Rough figures, taken from calculations and perturbed at random

crystal  symmetry  system  functional  remark  result
alpha-Al2O3  R-3c  C on O's site next to Ca on Al's site  approximate HSE06  -  energy gain upon C_O(-1) + Ca_Al(-1) → C_O–Ca_Al(-2) -0.67 eV
Hf0.5Zr0.5O2 in hafnia's polar orthorhombic form, with Hf and Zr in alternate (001) planes  -  O vacancy paired with the O vacancy  approximate HSE06  -  binding energy in the neutral charge state 0.05 eV
monoclinic HfO2  -  substitutional scandium on the hafnium sublattice next to silicon at a hafnium site  approximate HSE06  the host may rearrange around Sc_Hf(+1)  defect-pair binding energy for Sc_Hf(+1) + Si_Hf(+1) → Sc_Hf–Si_Hf(+2) 0.47 eV
β-Ga2O3  C2/m  complex of Li replacing a Ga atom and Si at a Ga site  approximate HSE06  -  binding energy (positive if they attract) (Li_Ga(-1) + Si_Ga(+1) → Li_Ga–Si_Ga(0)) 0.6 eV
zinc-blende InP  F-43m  complex of Se on the P sublattice and one Mg atom in place of a host In atom at nearest-neighbour separation  approximate HSE06  -  binding energy (positive if they attract) (between neutral defects) 1.91 eV
bulk hexagonal BN  -  one H atom in an interstitial position immediately neighbouring H at an interstitial site  approximate HSE06  -  binding energy of the 0 complex 2.83 eV
hexagonal La2O3  -  nearest-neighbour pair of the N_O substitutional defect and a single O vacancy  approximate HSE06  a level of N_O–v_O may be missing  energy released by the reaction N_O(-1) + v_O(0) → N_O–v_O(-1) -0.18 eV
B1 MgO  -  single Ga atom replacing Mg directly beside substitutional B on the Mg site  approximate HSE06  B_Mg–Ga_Mg(-3) has rearranged away from the named sites; the host may rearrange around B_Mg–Ga_Mg(-3); some electrons of B_Mg–Ga_Mg(-3) may be the host's own; some electrons of B_Mg(-2) may be the host's own  binding energy of the -3 complex 1.36 eV
bixbyite In2O3  -  substitutional N on the O sublattice next to a vacancy on the O site  approximate HSE06  -  binding energy (positive if they attract) (Fermi level at the conduction band's bottom) 1.28 eV
germanium  -  F_i interstitial next to an O_i interstitial  approximate HSE06  -  binding energy, neutral complex from neutral partners 0.58 eV
monoclinic ZrO2  P21/c  hafnium on the zirconium site next to a Ti_Zr substitution  approximate HSE06  -  association energy for Hf_Zr(0) + Ti_Zr(-2) → Hf_Zr–Ti_Zr(-2) 0.07 eV
cubic Y2O3  Ia-3  nearest-neighbor pair of an O atom at an interstitial site and substitutional Hf on the Y sublattice  approximate HSE06  -  binding energy (positive if they attract) (Hf_Y(+1) + O_i(0) → Hf_Y–O_i(+1)) 0.17 eV
InGaZnO4  P2/m  one F atom in place of a host O atom and one F atom in place of a host O atom on neighbouring sites, an ordered alloy  approximate HSE06  -  fixed-charge binding energy for F_O(+1) + F_O(+1) → F_O–F_O(+2) 0.19 eV
cubic GaAs  -  Sn on Ga's site next to Te on As's site  approximate HSE06  -  stabilization energy of the pair in Sn_Ga(+1) + Te_As(+1) → Sn_Ga–Te_As(+2) -1.09 eV
2H-WSe2  P63/mmc  empty W lattice site in the first coordination shell of one Nb atom in place of a host W atom  approximate HSE06  -  binding energy (positive if they attract) (Fermi level at mid-gap) 0.03 eV
wurtzite GaN  P63mc  nearest-neighbor pair of cadmium substituting for gallium and carbon on the gallium site  approximate HSE06  -  charge-neutral pair binding energy 3.89 eV